Estimated by a model fitted to DFT

ML-predicted HSE06 gives Fe on Ga's site next to interstitial K in β-Ga2O3 an energy released by the reaction Fe_Ga(0) + K_i(+1) → Fe_Ga–K_i(+1) of 0.1 eV.
estimated HSE06 predicts that a Co_i interstitial beside germanium in place of one gallium atom in crystalline InGaZnO4, with Ga and Zn ordered in rows has a binding energy with pair and constituents neutral of -0.38 eV.
ML-estimated HSE06 gives a nearest-neighbor pair of a F_i interstitial and a C interstitial in monoclinic ZrO2 (remark: shallow levels aren't counted) a transition level below conduction band (0/-1) of 1.89 eV.
surrogate HSE06 predicts that a Be_C substitution next to Te replacing a C atom in 3C-SiC [F-43m] (remark: shallow levels aren't counted) has a transition level above valence band (+1/0) of 0.82 eV.
estimated HSE06 gives a nearest-neighbor pair of interstitial iron and substitutional yttrium on the hafnium sublattice in monoclinic HfO2 a binding energy with the Fermi level at the host's own trapped hole's level of 0.7 eV.
surrogate HSE06 gives a Mn atom at an interstitial site next to a Mn_i interstitial in silicon (remark: shallow levels aren't counted) a +1/0 thermodynamic level (from VBM) of 0.87 eV.
ML-HSE06 gives the nearest-neighbour configuration of one Be atom in an interstitial position and substitutional Mn on the Al site in θ-Al2O3 [C2/m] a binding energy (Fermi level at the valence band's top) of -1.61 eV.
ML-HSE06 predicts that the Sc_Si-C_i complex in α-quartz SiO2 has a binding energy (positive if they attract) (Sc_Si(-1) + C_i(-2) → Sc_Si–C_i(-3)) of -0.63 eV.
estimated HSE06 predicts that substitutional Sc on the Hf site paired with substitutional K on the Hf site at nearest-neighbour distance in HfZrO4 [Pc] (an ordered alloy) has an association energy for K_Hf(-3) + Sc_Hf(-1) → K_Hf–Sc_Hf(-4) of -0.34 eV.
estimated HSE06 gives B in place of one N atom paired with a F interstitial in bulk hexagonal BN a pair binding energy (B_N(+1) + F_i(+1) → B_N–F_i(+2)) of 2.66 eV.
surrogate HSE06 gives Cl on As's site next to Nb on Ga's site in zinc-blende GaAs [F-43m] a binding energy at E_F = mid-gap of 0.56 eV.
ML-estimated HSE06 gives the Ge_Ga-Na_Ga pair in alpha-GaN (remark: shallow levels aren't counted) an energy of the 0/-1 transition below the conduction band bottom of 2.44 eV.